Estimated by a model fitted to DFT

Task: estimate the ML-predicted r2SCAN+rVV10 result for tetragonal In(110)/monoclinic ScTaO4(010) (remark: this method failed a lab check: work of separation).
Answer: ideal work of separation 0.5 J/m^2

Q: What does ML-predicted r2SCAN+rVV10 give for rhombohedral Ge4As2Te7(0001)/trigonal CaZn2As2(0001)?
A: The ideal work of separation is 0.5 J/m^2.

Task: estimate the ML-predicted r2SCAN+rVV10 result for hexagonal La(0001)/tetragonal HgCdTe2(112) [zincblende (110)] (remark: this method failed a lab check: work of separation).
Answer: ideal work of separation 1.9 J/m^2

Q: What does ML-predicted r2SCAN+rVV10 give for tetragonal RuO2(110)/cubic Pt(110)?
A: The ideal work of separation is 2 J/m^2.

Q: What does ML-predicted r2SCAN+rVV10 give for BaF2(110) covered by Na(110) (remark: this method failed a lab check: a work of adhesion's change between two substrates)?
A: The ideal work of separation is 0.4 J/m^2.

Q: What does ML-predicted r2SCAN+rVV10 give for cubic Cu(110)/tetragonal MnIr(101)?
A: The ideal work of separation is 3.3 J/m^2.

Q: What does ML-predicted r2SCAN+rVV10 give for P63/mmc AlTi4N3(0001) on Cmc21 Sr2Nb2O7(010) (remark: this method failed a lab check: work of separation)?
A: The ideal work of separation is 2.7 J/m^2.

Q: What does ML-predicted r2SCAN+rVV10 give for cubic RuAl(100)/tetragonal MgGeP2(101) (remark: this method failed a lab check: work of separation)?
A: The ideal work of separation is 4.5 J/m^2.

Q: What does ML-predicted r2SCAN+rVV10 give for I4/mcm Ni2B(101) on P6222 NbSi2(10-10)?
A: The ideal work of separation is 4.7 J/m^2.

Q: What does ML-predicted r2SCAN+rVV10 give for P-31m BaSb2O6(11-20) on I-42d AgAlTe2(110)?
A: The ideal work of separation is 1.1 J/m^2.

Q: What does ML-predicted r2SCAN+rVV10 give for cubic BN(110)/cubic Xe(110)?
A: The ideal work of separation is 0.2 J/m^2.

Q: What does ML-predicted r2SCAN+rVV10 give for Pnma Pt3Ge2(100) on Fm-3m Cs2TeBr6(111) (remark: this method failed a lab check: work of separation)?
A: The ideal work of separation is 0.6 J/m^2.

Task: estimate the ML-predicted r2SCAN+rVV10 result for monoclinic Ni3Sn4(100)/cubic Au(100).
Answer: ideal work of separation 2.5 J/m^2

Q: What does ML-predicted r2SCAN+rVV10 give for rhombohedral B13C2(01-15)/cubic Au(100)?
A: The ideal work of separation is 2.6 J/m^2.

Task: estimate the ML-predicted r2SCAN+rVV10 result for R-3m LiRhO2(10-14) on P-4m2 AlInAs2(100) [zincblende (110)].
Answer: ideal work of separation 2 J/m^2

Task: estimate the ML-predicted r2SCAN+rVV10 result for cubic Au(100)/hexagonal Ti(10-10).
Answer: ideal work of separation 4.1 J/m^2

Task: estimate the ML-predicted r2SCAN+rVV10 result for cubic SmRh(110)/trigonal SiO2(01-11) (remark: this method failed a lab check: work of separation).
Answer: ideal work of separation 2.5 J/m^2

Q: What does ML-predicted r2SCAN+rVV10 give for HfSi2(111) covered by Cu(001) (remark: this method has passed no lab check, and failed one on pairs that react)?
A: The ideal work of separation is 3.1 J/m^2.

Q: What does ML-predicted r2SCAN+rVV10 give for cubic CdS(110)/cubic K2Te(110)?
A: The ideal work of separation is 0.6 J/m^2.

Task: estimate the ML-predicted r2SCAN+rVV10 result for Cmcm SrSn(010) on I4/mmm In(101).
Answer: ideal work of separation 1 J/m^2

Q: What does ML-predicted r2SCAN+rVV10 give for Im-3m W(100) on Pca21 ZrO2(100) (remark: this method failed a lab check: work of separation)?
A: The ideal work of separation is 2.7 J/m^2.

Q: What does ML-predicted r2SCAN+rVV10 give for orthorhombic Mo2C(101)/trigonal BiPO4(0001) (remark: this method failed a lab check: work of separation)?
A: The ideal work of separation is 2.1 J/m^2.

Q: What does ML-predicted r2SCAN+rVV10 give for P21/m MoTe2(001) on I4/mmm In(101)?
A: The ideal work of separation is 0.5 J/m^2.

Q: What does ML-predicted r2SCAN+rVV10 give for cubic Ta(110)/orthorhombic AuSn4(110)?
A: The ideal work of separation is 2.9 J/m^2.

Task: estimate the ML-predicted r2SCAN+rVV10 result for cubic Ir(100)/orthorhombic Ag2SiO3(010) (remark: this method failed a lab check: work of separation).
Answer: ideal work of separation 2.3 J/m^2

Task: estimate the ML-predicted r2SCAN+rVV10 result for orthorhombic Cu2SnTe3(101)/monoclinic Co2Al9(101).
Answer: ideal work of separation 1.7 J/m^2

Task: estimate the ML-predicted r2SCAN+rVV10 result for hexagonal Ni3N(0001)/tetragonal V3B2(110).
Answer: ideal work of separation 5.9 J/m^2

Task: estimate the ML-predicted r2SCAN+rVV10 result for rhombohedral LiPb(01-12)/tetragonal MnPd(110).
Answer: ideal work of separation 1.9 J/m^2

Q: What does ML-predicted r2SCAN+rVV10 give for tetragonal ZnF2(101)/monoclinic ZnWO4(110)?
A: The ideal work of separation is 0.9 J/m^2.

Task: estimate the ML-predicted r2SCAN+rVV10 result for rhombohedral Bi2Se3(0001)/orthorhombic NaAlF4(010).
Answer: ideal work of separation 0.2 J/m^2

Task: estimate the ML-predicted r2SCAN+rVV10 result for cubic CdS(100)/cubic Mg3NF3(100).
Answer: ideal work of separation 0.9 J/m^2

Q: What does ML-predicted r2SCAN+rVV10 give for cubic Mg3P2(110)/orthorhombic LaYO3(100)?
A: The ideal work of separation is 1.8 J/m^2.